Estimates for ideal, clean interfaces

Nb5B6(010)/Rb2SnCl6(100) stack
functional: estimated r2SCAN+rVV10
remark: this method failed a lab check: work of separation
ideal work of separation: 0.5 J/m²

TiCoSb(110)/SnF4(001) stack
functional: estimated r2SCAN+rVV10
ideal work of separation: 1.3 J/m²

Pm-3m TmIn3(110) on Fm-3m ZrN(100)
functional: estimated r2SCAN+rVV10
ideal work of separation: 1.6 J/m²

Fm-3m HfC(100) on P63/mmc InGaO3(10-12)
functional: estimated r2SCAN+rVV10
remark: this method failed a lab check: work of separation
ideal work of separation: 2.1 J/m²